Estimates from a network trained on simulations for real and hypothetical materials (not first-principles results):

formula & symmetry & case & method & remark & defect formation energy E^f for a mid-gap Fermi level [eV] \\
\hline
triclinic TiHf3O8 & P-1, triclinic & F-on-O substitution, under the most favorable growth conditions for the defect & ML-r²SCAN with HSE06 band edges & further charges may be stable & -1.0 \\
monoclinic GaMgCuSe3 & Cm, monoclinic & interstitial O, under the most favorable growth conditions for the defect & ML-r²SCAN with HSE06 band edges & further charges may be stable & 2.1 \\
orthorhombic NaKTe & Pnma, orthorhombic & Yb-on-Na substitution, under the most favorable growth conditions for the defect & ML-r²SCAN+rVV10 with HSE06 band edges & further charges may be stable & -0.2 \\
tetragonal HgCuAgGeS4 & I-4, tetragonal & F-on-S substitution, under the most favorable growth conditions for the defect & ML-r²SCAN with HSE06 band edges & further charges may be stable & 0.7 \\